Rough figures, taken from calculations and perturbed at random

Formula	Case	Method	Association energy (Si_{Ga}• + Hᵢ• → (Si_{Ga}–Hᵢ)••, energy cost of separating the pair) [eV]
GaN (gallium mononitride)	Ga-site Si complexed with an interstitial H atom	approximate HSE06 hybrid DFT	-0.49